# Learned estimates of DFT results

ML-DFT-r2SCAN run on cubic AlCoReSi (F4̄3m) finished: √⟨v_F²⟩ = 5.79 ×10⁵ m/s
ML-DFT-r2SCAN run on orthorhombic WGaSi (Pmmn) finished: √⟨v_F²⟩ = 4.63 ×10⁵ m/s
ML-DFT-r2SCAN run on tetragonal ZnPtCoHf (I4̄m2) finished: √⟨v_F²⟩ = 5.83 ×10⁵ m/s
ML-DFT-r2SCAN run on orthorhombic MoScS (Imma) finished: √⟨v_F²⟩ = 3.93 ×10⁵ m/s
ML-DFT-r2SCAN run on tetragonal Sn₃Pt₄PdCa₂ (P4̄m2) finished: √⟨v_F²⟩ = 5.27 ×10⁵ m/s
ML-DFT-r2SCAN run on Hf21Fe4BAs7N14 (P-6m2) finished: √⟨v_F²⟩ = 2.93 ×10⁵ m/s
ML-DFT-r2SCAN run on MgTiRu3 (Cmcm) finished: √⟨v_F²⟩ = 3.34 ×10⁵ m/s
ML-r2SCAN+rVV10 run on orthorhombic Cu₂Ba₃As₂P (I222) finished: √⟨v_F²⟩ = 3.52 ×10⁵ m/s
ML-DFT-r2SCAN run on Zr2Ni6SeO (I-4) finished: √⟨v_F²⟩ = 1.78 ×10⁵ m/s
ML-DFT-r2SCAN run on tetragonal Ga₃Ag₂ (I4/mmm) finished: √⟨v_F²⟩ = 12.4 ×10⁵ m/s
ML-DFT-r2SCAN run on tetragonal CuRh₄La₂Si₃ (P4̄m2) finished: √⟨v_F²⟩ = 3.96 ×10⁵ m/s
ML-DFT-r2SCAN run on tetragonal Zn₃V (I4/mmm) finished: √⟨v_F²⟩ = 3.64 ×10⁵ m/s
ML-DFT-r2SCAN run on monoclinic Si₄Au₅Pt₂ (C2/m) finished: √⟨v_F²⟩ = 6.33 ×10⁵ m/s
ML-DFT-r2SCAN run on monoclinic Mn₄Sc₁₅Ge₂Sb₃ (Cm) finished: √⟨v_F²⟩ = 1.46 ×10⁵ m/s
ML-DFT-r2SCAN run on Rh5Ge2 (R3m) finished: √⟨v_F²⟩ = 3.00 ×10⁵ m/s
ML-DFT-r2SCAN run on orthorhombic ScZr₃O₆ (Cmmm) finished: √⟨v_F²⟩ = 4.12 ×10⁵ m/s
ML-DFT-r2SCAN run on Al9Ga2P (P4/mmm) finished: √⟨v_F²⟩ = 12.6 ×10⁵ m/s
ML-DFT-r2SCAN run on hexagonal AlGaPt₂In₂ (P6̄m2) finished: √⟨v_F²⟩ = 9.9 ×10⁵ m/s
ML-DFT-r2SCAN run on tetragonal Nb₂Ta₃YTe₂As₃ (I4/mmm) finished: √⟨v_F²⟩ = 4.73 ×10⁵ m/s
ML-DFT-r2SCAN run on cubic RhLaP (P2₁3) finished: √⟨v_F²⟩ = 2.24 ×10⁵ m/s
ML-r2SCAN+U run on K3Ag2NiBr9 (P21/m) finished: √⟨v_F²⟩ = 2.95 ×10⁵ m/s
ML-DFT-r2SCAN run on hexagonal Ca₃SrBa₈Ge₂₄ (P6/mmm) finished: √⟨v_F²⟩ = 5.01 ×10⁵ m/s
ML-DFT-r2SCAN run on orthorhombic W₃Nb₂Cl (Cmmm) finished: √⟨v_F²⟩ = 4.95 ×10⁵ m/s
ML-DFT-r2SCAN run on monoclinic Y₅LaSi₆ (C2/m) finished: √⟨v_F²⟩ = 3.43 ×10⁵ m/s
ML-DFT-r2SCAN run on orthorhombic AuCu₄Cr (Immm) finished: √⟨v_F²⟩ = 5.77 ×10⁵ m/s
ML-DFT-r2SCAN run on tetragonal CuPd₄Y₂As₃ (P4̄m2) finished: √⟨v_F²⟩ = 4.64 ×10⁵ m/s
ML-DFT-r2SCAN run on rhombohedral AgTa₁₄S₂ (R3̄) finished: √⟨v_F²⟩ = 1.99 ×10⁵ m/s
ML-DFT-r2SCAN run on Ta6CAs (Cmmm) finished: √⟨v_F²⟩ = 4.19 ×10⁵ m/s
ML-DFT-r2SCAN run on PuTa4 (Pnma) finished: √⟨v_F²⟩ = 2.03 ×10⁵ m/s
ML-r2SCAN+rVV10 run on monoclinic ScPtTe₄ (C2/m) finished: √⟨v_F²⟩ = 5.70 ×10⁵ m/s
ML-DFT-r2SCAN run on Co4PtZn2 (R-3m) finished: √⟨v_F²⟩ = 5.18 ×10⁵ m/s
ML-DFT-r2SCAN run on cubic Al₄VSc (F4̄3m) finished: √⟨v_F²⟩ = 2.98 ×10⁵ m/s